Surrogate-model predictions

Task: estimate the ML-HSE result for Cd interstitial migration in θ-alumina (neutral).
Answer: migration barrier 0.61 eV

Task: estimate the ML-predicted HSE result for Ti migration by the vacancy mechanism in Si (Fd-3m) (diamond-cubic, on Si's site, paired with a vacancy of Si, charge -1).
Answer: migration barrier 1.83 eV

Task: estimate the estimated HSE result for Fe interstitial migration in zinc blende ZnSe (+1 charge state).
Answer: migration barrier 0.36 eV

Task: estimate the ML-estimated r²SCAN result for S interstitial migration in wurtzite gallium nitride (-2 charge state).
Answer: migration barrier 1.25 eV

Q: What does estimated HSE give for vacancy-assisted diffusion of substitutional Fe on Ge sites in diamond-cubic germanium (+1 charge state)?
A: The migration barrier is 0.97 eV.

Q: What does estimated r²SCAN give for Pd interstitial migration in garnet YAG (+2 charge state)?
A: The migration barrier is 0.96 eV.

Task: estimate the ML-estimated HSE result for Ge interstitial migration in β-gallium oxide (neutral).
Answer: migration barrier 0.53 eV

Task: estimate the ML-estimated r²SCAN result for Ti interstitial migration in zinc blende cadmium telluride (+2 charge state).
Answer: migration barrier 1.03 eV

Task: estimate the ML-r²SCAN result for Cu migration by the interstitial mechanism in MoS2 (P63/mmc) (bulk 2H, charge 0).
Answer: migration barrier 0.6 eV

Task: estimate the surrogate r²SCAN result for Pt interstitial migration in rutile germanium dioxide (+4 charge state).
Answer: migration barrier 2.14 eV

Task: estimate the ML-predicted r²SCAN result for Mo interstitial migration in wurtzite beryllium oxide (+1 charge state).
Answer: migration barrier 2.04 eV

Task: estimate the estimated HSE result for P interstitial migration in zinc blende ZnTe (neutral).
Answer: migration barrier 0.6 eV